Estimated by a model fitted to DFT

[ML-HSE06] monoclinic ZrO2, substitutional W on the Zr site next to the Sc_Zr substitutional defect: defect-pair binding energy for Sc_Zr(-1) + W_Zr(0) → Sc_Zr–W_Zr(-1) = 0.08 eV